Rough figures, taken from calculations and perturbed at random.

Next is P63cm YInO3(11-20) on P-3m1 PtS2(0001), where approximate r2SCAN+rVV10 puts the work of separation at 0.9 J m-2.
Question: For Co2AlSi2(01-11)/GaSb(100) (remark: this method failed a lab check: work of separation), what is the work of separation in approximate r2SCAN+rVV10? Answer: about 1.7 J m-2.
For R-3c Al2O3(0001) on P-3m1 SnS2(0001), approximate r2SCAN+rVV10 gives the work of separation as about 0.79 J m-2.
In the case of NiAl(110) on TiB(210), the work of separation from approximate r2SCAN+rVV10 is 4.3 J m-2.
Our approximate r2SCAN+rVV10 estimate of the work of separation for LaPb3(100)/rhombohedral Al2O3(01-12) (remark: this method failed a lab check: work of separation) is about 1.52 J m-2.
We consider In(101) on Si3N4(10−10) (α-silicon nitride structure) (remark: this method failed its lab check), for which the approximate r2SCAN+rVV10 work of separation is 1.85 J m-2.
Estimated work of separation for Au(110)/SiGe(110) (remark: this method failed a lab check: work of separation) (approximate r2SCAN+rVV10): 3.14 J m-2.
The approximate r2SCAN+rVV10 functional places the work of separation for Fd-3m TiW(111) [bcc (111)] on P63/mmc Hf3Al3C5(0001) at 3.52 J m-2.
